# Predictions of a model fitted to DFT for real and hypothetical materials (not simulated directly)

La2BiRhO6 (P21/c)
functional: ML-HSE06
electronic part of the relative permittivity (ε_el): 5.8

RbZnAs (R-3)
functional: ML-HSE06
electronic part of the relative permittivity (ε_el): 6.9

orthorhombic ordered SiSb0.5As1.5 (Pbam)
functional: ML-r2SCAN
optical dielectric constant calculated with r2SCAN: 10

monoclinic LiBiW2O8 (C2/m)
functional: ML-HSE06
electronic part of the relative permittivity (ε_el): 4.6

tetragonal CuAlSiSe4 (I-4)
functional: ML-r2SCAN
electronic part of the relative permittivity (ε_el): 6.7

triclinic C17H18N2OS (P-1)
functional: ML-r2SCANh
electronic part of the relative permittivity (ε_el): 2.9

monoclinic CaGa2As2 (P21/c)
functional: ML-r2SCAN
optical dielectric constant calculated with r2SCAN: 12

Mg2TiCu2Bi4O12 (P-1)
functional: ML-HSE06+D3
electronic part of the relative permittivity (ε_el): 5.2

cubic (NH4)2NaAlCl6 (Fm-3m)
functional: ML-HSE06
electronic part of the relative permittivity (ε_el): 2.5

Cs2Ag2SiS4 (P42/mcm)
functional: ML-HSE06
electronic part of the relative permittivity (ε_el): 4.2

monoclinic Na2TiNbSi2O8(AsO4) (Cc)
functional: ML-PBE0
electronic part of the relative permittivity (ε_el): 3.2

monoclinic MgNi(TeO3)2 (C2/c)
functional: ML-HSE06
electronic part of the relative permittivity (ε_el): 4.0

Ba4MgGe2N6 (Fddd)
functional: ML-HSE06
electronic part of the relative permittivity (ε_el): 5.3

cubic K6MgBr6F2 (Fm-3m)
functional: ML-r2SCAN
optical dielectric constant calculated with r2SCAN: 2.4

rhombohedral LaAlS3 (R3c)
functional: ML-r2SCAN
optical dielectric constant calculated with r2SCAN: 7.2

vacancy-ordered double perovskite Cs2PtI6
functional: ML-HSE06
electronic part of the relative permittivity (ε_el): 4.9